Crystal & Space group & Method & Plasma frequency [eV] \\
\hline
Au₁₂PtAg₁₀Al₁₂ & No. 65 & ML-r²SCAN & 5.73 \\
IrCoSrGe₂ & No. 119 & ML-r²SCAN & 3.28 \\
Sn₂Ni₂Co & No. 62 & ML-r²SCAN & 3.11 \\
LiMg₃Sc & No. 62 & ML-r²SCAN & 3.60 \\